{"compound": "GaBiS3", "space_group": "Ama2, orthorhombic", "method": "ML-r²SCAN shifted to the HSE06 gap + spin-orbit coupling", "n(589 nm)": 3.27}